Ba₃Y₆ZnGeSi₃ (No. 99) was studied in ML-r²SCAN, where its cohesive energy of the solid equals 4.2 eV per atom.